Machine-learning estimates, not calculations

At the estimated HSE06 level, a copper atom at an interstitial site next to interstitial nickel in monoclinic HfO2 shows a binding energy (positive if they attract) (Cu_i(+1) + Ni_i(0) → Cu_i–Ni_i(+1)) of 0.43 eV.